Machine-learning estimates, not calculations

When P4/nmm PrOI(001) on Pm-3m SrZrO3(100) is calculated with ML-predicted r²SCAN+rVV10, the work of separation is 0.37 J m-2. When Tc(0001) (P63/mmc) deposited on Sc3InN(111) (Pm-3m) is calculated with ML-predicted r²SCAN+rVV10, the work of separation is 3.97 J m-2. When KLaTe2(0001) (R-3m) deposited on Ag2BaSnS4(010) (I222) is calculated with ML-predicted r²SCAN+rVV10, the work of separation is 0.31 J m-2. We ran ML-predicted r²SCAN+rVV10 on the Al3Sc(111)–SrSnO3(001) interface (remark: this method failed a lab check: a work of adhesion's change between two substrates) and found that its work of separation is 3.09 J m-2. We ran ML-predicted r²SCAN+rVV10 on Pnma HfSi(210) on P-6m2 TaN(11-20) and found that its work of separation is 3.27 J m-2. When HfB2(11-20) (P6/mmm) deposited on RuAl(110) (Pm-3m) is calculated with ML-predicted r²SCAN+rVV10, the work of separation is 4.81 J m-2. We ran ML-predicted r²SCAN+rVV10 on Mo3B2(110) (P4/mbm) deposited on BaAg2(112) (Imma) and found that its work of separation is 2.62 J m-2. We ran ML-predicted r²SCAN+rVV10 on TaB(010) (Cmcm) deposited on Mo5Si3(100) (I4/mcm) and found that its work of separation is 5.23 J m-2.